Estimates for ideal, clean interfaces

When Pnma TiB(101) grown on P-6m2 MoP(10-11) is calculated with surrogate r²SCAN+rVV10, the work per unit area to separate the interface into two free surfaces is 4.12 J/m^2. We ran surrogate r²SCAN+rVV10 on I4₁/amd YSi₂(101) grown on Pm-3m YAg(110) and found that its work per unit area to separate the interface into two free surfaces is 2.34 J/m^2. We ran surrogate r²SCAN+rVV10 on R-3m Cs2O(0001) on Fm-3m Mg2Sn(111) and found that its work per unit area to separate the interface into two free surfaces is 0.23 J/m^2. When Fm-3m Al(111) grown on Fm-3m Cu(100) is calculated with surrogate r²SCAN+rVV10, the work per unit area to separate the interface into two free surfaces is 3.19 J/m^2. We ran surrogate r²SCAN+rVV10 on P4₂/nmc ZrO₂(001) grown on P6₃mc GaN(11-20) and found that its work per unit area to separate the interface into two free surfaces is 1.34 J/m^2. When I4/m Zr₅Te₄(100) grown on C2/m Zn₂V₂O₇(021) is calculated with surrogate r²SCAN+rVV10 (remark: this method failed a lab check: work of separation), the work per unit area to separate the interface into two free surfaces is 1.27 J/m^2. We ran surrogate r²SCAN+rVV10 on I4/mmm Y2BiO2(001) on P63/mmc Os(0001) and found that its work per unit area to separate the interface into two free surfaces is 3.38 J/m^2. When P2₁3 CoSi(100) grown on P6₃/mmc Lu(10-11) is calculated with surrogate r²SCAN+rVV10, the work per unit area to separate the interface into two free surfaces is 3.79 J/m^2. When Cmc2₁ SrBi₂Ta₂O₉(110) grown on C2/c GdNbO₄(010) is calculated with surrogate r²SCAN+rVV10, the work per unit area to separate the interface into two free surfaces is 0.9 J/m^2. When R-3 CrGeTe₃(0001) grown on F-43m BeS(111)A is calculated with surrogate r²SCAN+rVV10, the work per unit area to separate the interface into two free surfaces is 0.36 J/m^2. When Fm-3m LaSb(100) grown on P4/mmm MnPt(001) is calculated with surrogate r²SCAN+rVV10, the work per unit area to separate the interface into two free surfaces is 2.25 J/m^2. We ran surrogate r²SCAN+rVV10 on Pnnm RuSb₂(110) grown on R-3m Sr₃V₂O₈(01-12) and found that its work per unit area to separate the interface into two free surfaces is 0.55 J/m^2.